All results below come from a machine-learned surrogate that estimates what the named method would give; none is a calculation or measurement. Some random noise has been added.

With exchange and correlation described by estimated HSE, the binding energy (positive if they attract) (between neutral defects) for Au on Ge's site next to interstitial Ag in zinc-blende SiGe (F-43m, an ordered alloy) is about 1.17 eV.
For a S_i-Zr_i pair in wurtzite GaN (P6_3mc), the pair binding energy for neutral pair from neutral constituents (positive means attraction) at the estimated HSE level of theory is about 3.47 eV.
Based on estimated r²SCAN+rVV10, the relaxed work of separation for the interface between Tl(0001) and delafossite-type PtCoO$_2$(11$\bar{2}$0) containing sulfur at 3.5 atoms per nm² (remark: this method has passed no lab check, and failed one on pairs that react) is estimated at 1.38 J m⁻².
In the estimated r²SCAN+rVV10 description of the Al$_3$Sc(111)-on-TiSi$_2$(111) (C54 type) interface carrying chromium at a coverage of 0.20 ML (remark: this method has passed no lab check, and failed one on pairs that react), the relaxed work of separation (impurity left on the energetically preferred surface) is about 2.47 J m⁻².
The predicted complex binding energy (neutral defects, positive = bound) for a Cl–Ru defect pair (Cl_O–Ru_i) in alpha-aluminium oxide, using estimated HSE, is about -1.3 eV.
In this work, the relaxed separation energy per unit area for Be(0001) on Ti-terminated aluminium diboride-type TiB$_2$(0001) with 1.6 atoms/nm² of sulfur between them (remark: this method has passed no lab check, and failed one on pairs that react) at the estimated r²SCAN+rVV10 level is 3.2 J m⁻².
With exchange and correlation described by estimated HSE, the binding energy (drop in energy from two distant neutral defects to one neutral pair) for the first-neighbour pair formed by hafnium on the Mo sublattice and one tungsten atom adsorbed on the sheet in monolayer MoSe$_2$ is 1.49 eV.
